At the ML-r²SCAN with HSE06's shift level, a-Si0.47B0.37Ba0.1Hf0.06O1.715 (remark: a learned potential made the glass; this method failed a lab check) shows a predicted Tauc gap of 6.67 eV.